Predictions of a model fitted to DFT for materials that may not exist.

Q: What does ML-r2SCAN give for Be2RuKO6 (R3)?
A: The Debye sound velocity v_D is 3.2 km/s.

Task: estimate the ML-r2SCAN result for SnRuSbO6 (C2221).
Answer: Debye sound velocity v_D 4.2 km/s

Task: estimate the ML-r2SCAN result for GaTc9Ge2 (P4/mmm, No. 123).
Answer: Debye sound velocity v_D 3.6 km/s

Task: estimate the ML-r2SCAN result for TcNa2N (Immm, No. 71).
Answer: Debye sound velocity v_D 3.0 km/s

Task: estimate the ML-r2SCAN result for ZnGa4As4S (R3m).
Answer: Debye sound velocity v_D 3.3 km/s

Q: What does ML-r2SCAN give for AgMg2Ge (P2_1/m, No. 11)?
A: The Debye sound velocity v_D is 2.6 km/s.

Q: What does ML-r2SCAN+rVV10 give for C15H8BrNS2 (P-1, No. 2)?
A: The Debye sound velocity v_D is 1.9 km/s.

Task: estimate the ML-r2SCAN result for La3CuGa (P21/m).
Answer: Debye sound velocity v_D 1.7 km/s

Task: estimate the ML-r2SCAN result for GaMg3La2 (R-3m, No. 166).
Answer: Debye sound velocity v_D 2.7 km/s

Task: estimate the ML-r2SCAN result for AuPd2Y3 (Cmmm, No. 65).
Answer: Debye sound velocity v_D 2.2 km/s

Task: estimate the ML-r2SCAN result for In2Pd5Ni (P4/nmm, No. 129).
Answer: Debye sound velocity v_D 2.4 km/s

Task: estimate the ML-r2SCAN result for Tb3HfMg3NbSn3 (I4/mmm).
Answer: Debye sound velocity v_D 2.7 km/s

Task: estimate the ML-r2SCAN result for Y3LaO4 (Pm-3n, No. 223).
Answer: Debye sound velocity v_D 3.8 km/s

Task: estimate the ML-r2SCAN result for ZnAg4Sn (Cmmm, No. 65).
Answer: Debye sound velocity v_D 1.7 km/s

Q: What does ML-r2SCAN give for In8Fe4U (Fmm2, No. 42)?
A: The Debye sound velocity v_D is 2.2 km/s.

Q: What does ML-r2SCAN give for Zn3MgBa3 (Cmcm, No. 63)?
A: The Debye sound velocity v_D is 1.4 km/s.